Surrogate-model predictions

formula; theory; remark; work of separation [J m-2]
Ta2Si(101) covered by Na(100); estimated r²SCAN+rVV10; -; 1.22
Hf3Ge2(100) covered by LuIr2(100); estimated r²SCAN+rVV10; -; 4.62
BaSnO3(100) covered by hexagonal CdSe(10-10); estimated r²SCAN+rVV10; -; 0.93
P21/c HfO2(10-1) on P-3m1 CaMg2As2(10-11); estimated r²SCAN+rVV10; -; 1.31
Ca2Sn(100) covered by GdSb(100); estimated r²SCAN+rVV10; this method failed a lab check: work of separation; 1.16
Ti2AlN(0001) covered by Pd4Se(110); estimated r²SCAN+rVV10; -; 5.25
MoSi2(110) covered by TiGe2(111); estimated r²SCAN+rVV10; -; 2.29
Sr(111)–Ta-terminated ε-Fe2N-structured Ta2N(0001) interface; estimated r²SCAN+rVV10; this method has passed no lab check, and failed one on pairs that react; 2.3